Surrogate-model predictions

A single N interstitial and In on the Hf sublattice on neighbouring sites in monoclinic HfO2 (P21/c) was studied in ML-predicted HSE06, where its energy released by the reaction In_Hf(-1) + N_i(+1) → In_Hf–N_i(0) equals 0.59 eV.
Cd on the Ga site next to a C interstitial in wurtzite GaN was studied in ML-HSE06, where its stabilization energy of the pair in Cd_Ga(-1) + C_i(0) → Cd_Ga–C_i(-1) equals 0.44 eV.
Within ML-predicted HSE06, a nearest-neighbor pair of a Co_i interstitial and substitutional N on the O sublattice in β-Ga2O3 is found to have a binding energy (positive if they attract) (between neutral defects) of 2.38 eV.
Within ML-HSE06, a vacancy of Si next to interstitial Na in diamond cubic Si is found to have a binding energy of the complex formed via v_Si(-2) + Na_i(+1) + e⁻ → v_Si–Na_i(-2) of 1.46 eV.
C on As's site next to Nb on Ga's site in ZB GaAs was studied in ML-predicted HSE06, where its binding energy of the -1 complex equals 0.08 eV.
Within ML-HSE06, the nearest-neighbour pair of the Zn-on-C substitution and Be occupying one Si site in 3C-SiC is found to have a complex binding energy for total charge -2 of 1.44 eV.
Within surrogate HSE06, a complex of Ge at a Si site and an O atom occupying a N site in orthorhombic Si2N2O is found to have a binding energy (positive if they attract) (Fermi level at mid-gap) of 0.21 eV.
As on the O sublattice with the K interstitial as its nearest neighbour in wurtzite ZnO was studied in surrogate HSE06, where its binding energy evaluated at the conduction band's bottom equals 0.76 eV.
Na occupying one In site paired with the Ti-on-Zn substitution at nearest-neighbour distance in crystalline InGaZnO4, with Ga and Zn ordered in rows was studied in ML-predicted HSE06, where its Fermi-level-dependent binding energy at mid-gap equals 1.38 eV.